None of the values below was calculated or measured; each is a machine-learned estimate of what the named method would yield. Some random noise has been added.

[ML-predicted r²SCAN] The relaxed separation work for an interface holding a sheet density of 8.0e14 fluorine atoms per cm² between Au(001) and Al-terminated Nb2AlC(0001) (remark: not checked against measurements) is about 0.7 J m-2.
What does ML-predicted r²SCAN give for the interfacial segregation energy of an extra titanium atom between lattice sites at the plane of contact between Hf4CuSi4 and Si(001) (remark: an idealized interface)? -2.6 eV.
Modelling the (P<sub>Be</sub> + Bi<sub>O</sub>) complex in bromellite (BeO) with ML-predicted HSE, one finds that the pairing energy (neutral defects, positive means attraction) is about 3.7 eV.
Modelling interstitial Na next to interstitial Ta in diamond-cubic Ge (Fd-3m) with ML-predicted HSE, one finds that the binding energy (positive if they attract) (between neutral defects) is 1.1 eV.
Within the ML-predicted HSE approximation, the pairing energy for neutral defects (> 0 is attractive) for the (Ba_Ca–Br_F) defect complex in fluorite CaF2 takes the value 0.33 eV.
Estimated energy of segregation (dopant at the optimal interface site minus dopant in the semiconductor) for interstitial fluorine in the interfacial region of ScGe (CrB type)/Si(001) (remark: an idealized interface) (ML-predicted r²SCAN): about -2.6 eV.
For a system consisting of an extra nitrogen atom between lattice sites at the interface that Si(110) forms with SrGe (remark: an idealized interface), the ML-predicted r²SCAN interfacial segregation energy is about -1.82 eV.
At the ML-predicted HSE level, the binding energy for neutral defects (energy released on pairing) for a complex of cobalt at the germanium position and vanadium at the germanium position in zincblende Si0.5Ge0.5 (No. 216, ordered mixed crystal) is 1.2 eV.
Turning to the interface between Pt(111) and InTaO4(-111) containing chlorine at an areal density of 3.5 nm^-2 (remark: this method failed a lab check: a work of adhesion's change between two substrates), the ML-predicted r2SCAN+rVV10 relaxed separation work (lower of the values for leaving the impurity on the film or on the substrate) amounts to 0.6 J m-2.
